Machine-learning estimates, not calculations

estimated r2SCAN+rVV10 gives TiC (100) (Fm-3m) on a LiZn (111) (Fd-3m) substrate a work of separation of 1.63 J/m².
estimated r2SCAN+rVV10 gives P63/mmc NbSe2(0001) on Pm-3m LuMg(111) a work of separation of 2.38 J/m².
estimated r2SCAN+rVV10 predicts that CuAu3 (100) (Pm-3m) on a CuAu (101) (P4/mmm) substrate has a work of separation of 2.72 J/m².
estimated r2SCAN+rVV10 predicts that MoTe2 (0001) (P63/mmc) on a CaZn2P2 (0001) (P-3m1) substrate has a work of separation of 0.4 J/m².
estimated r2SCAN+rVV10 gives W (100) (Im-3m) on a MoSi2 (101) (I4/mmm) substrate a work of separation of 4.8 J/m².
estimated r2SCAN+rVV10 gives Ir (111) (Fm-3m) on a RhF3 (01-12) (R-3c) substrate (remark: this method failed a lab check: work of separation) a work of separation of 1.48 J/m².
estimated r2SCAN+rVV10 gives R-3c CaCO3(10-11) on R-3c NaNO3(10-11) a work of separation of 0.93 J/m².
estimated r2SCAN+rVV10 predicts that Pm-3m ZrRh3(100) on Fm-3m KCl(100) (remark: this method failed a lab check: work of separation) has a work of separation of 0.54 J/m².
estimated r2SCAN+rVV10 predicts that C2/m Nb6C5(11-1) on Fm-3m NiSi2(110) has a work of separation of 2.8 J/m².
estimated r2SCAN+rVV10 gives TiH2 (101) (I4/mmm) on an Ag2ZnSnS4 (001) (I-42m) substrate (remark: this method failed a lab check: work of separation) a work of separation of 0.77 J/m².
estimated r2SCAN+rVV10 predicts that Co (100) (Fm-3m) on a Mo3Si (100) (Pm-3n) substrate has a work of separation of 4.9 J/m².
estimated r2SCAN+rVV10 gives Cu (111) (Fm-3m) on a CeO2 (110) (Fm-3m) substrate (remark: this method failed a lab check: work of separation) a work of separation of 1.11 J/m².
estimated r2SCAN+rVV10 predicts that TaS3 (10-1) (P21/m) on a ScAlN2 (110) (Pmc21) [wurtzite (10-10)] substrate (remark: this method failed a lab check: work of separation) has a work of separation of 0.85 J/m².
estimated r2SCAN+rVV10 predicts that Cu2MgSiS4 (010) (Pmn21) on an YCuS2 (100) (Pnma) substrate has a work of separation of 0.69 J/m².
estimated r2SCAN+rVV10 gives Ta (110) (Im-3m) on an AuZn (110) (Pm-3m) substrate a work of separation of 3.68 J/m².
estimated r2SCAN+rVV10 gives Ti3B4 (001) (Immm) on a Ta2Ni (110) (I4/mcm) substrate a work of separation of 3.98 J/m².
estimated r2SCAN+rVV10 predicts that P63/mmc Ti2AlC(0001) on R-3m CdCN2(01-12) (remark: this method failed a lab check: work of separation) has a work of separation of 3.52 J/m².
estimated r2SCAN+rVV10 predicts that R-3m Sr2NI(0001) on I4/mmm SnF4(001) has a work of separation of 0.19 J/m².
estimated r2SCAN+rVV10 predicts that KYS2 (0001) (R-3m) on a RbNdSe2 (10-14) (R-3m) substrate has a work of separation of 0.36 J/m².
estimated r2SCAN+rVV10 gives Bi3Se4 (0001) (R-3m) on a Pt (100) (Fm-3m) substrate a work of separation of 2.29 J/m².
estimated r2SCAN+rVV10 predicts that Gd3NbO7 (100) (Cmcm) on a MgCN2 (11-20) (R-3m) substrate has a work of separation of 1.39 J/m².
estimated r2SCAN+rVV10 predicts that Ru (0001) (P63/mmc) on a KLuS2 (0001) (R-3m) substrate (remark: this method failed a lab check: work of separation) has a work of separation of 0.46 J/m².
estimated r2SCAN+rVV10 gives InSe (0001) (R3m) on a PtS (100) (P42/mmc) substrate a work of separation of 0.64 J/m².
estimated r2SCAN+rVV10 predicts that Cu15Si4 (100) (I-43d) on a ThGe (100) (Fm-3m) substrate has a work of separation of 2.31 J/m².